Estimates, from a fitted model

At 300 K, LiBrO3 has an ML-estimated high-frequency permittivity of 3.2.
The ML-estimated high-frequency dielectric constant of BaAs equals 7.8.
Lab notebook, p. 12: BaO7Se2, ML-estimated electronic permittivity = 2.9